rhombohedral potassium cerium hafnium sulfide K3Ce3HfS8 [R-3m, No. 166], As_Hf center by ML-HSE06 (remark: further charges may be stable) → (0/+1) CTL above the VBM 0.85 eV